Predictions of a model fitted to DFT for materials that may not exist:

We ran ML-hybrid DFT (HSE06) on the (010) surface of tin indium gallium oxide (SnInGaO4) in Cmcm, No. 63 (from the bulk band edges) and found that its valence band maximum below the vacuum level is 6.19 eV.